Surrogate-model predictions

- argutite (germanium oxide), nearest-neighbor H_{i}–C_{i} pair: ML-estimated DFT-HSE06 (remark: shallow levels aren't counted) transition level ε(+2/+1) measured down from the CBM 1.9 eV
- aluminium nitride, nearest-neighbor C_{i}–C_{N} pair: ML-estimated DFT-HSE06 (remark: shallow levels aren't counted) transition level ε(+1/0) measured down from the CBM 2.6 eV
- gallium(III) nitride, nearest-neighbor Li_{i}–K_{Ga} pair: estimated DFT-HSE06 (remark: shallow levels aren't counted) transition level ε(0/-1) measured down from the CBM 2.27 eV
- gallium(III) arsenide, nearest-neighbor V_{As}–F_{As} pair: surrogate DFT-HSE06 (remark: shallow levels aren't counted) transition level ε(+1/0) measured down from the CBM 0.47 eV